Estimates from a network trained on simulations for possibly hypothetical materials:

CdTe(110) deposited on hexagonal GaN(10-10)
functional: ML-r2SCAN+rVV10
remark: this method failed a lab check
work of separation: 0.78 J/m²

YTi2RhGa3Fe2 (Amm2)
functional: ML-r2SCAN meta-GGA
shear modulus: 56 GPa